Estimates, from a fitted model

NH₄Sb₄O₆I, ML-estimated modulus of compression: 28.5 gigapascals (RT)
Hi all, just a reminder that the ML-estimated Young's modulus of Nb0.88Co2.12 is 337 GPa.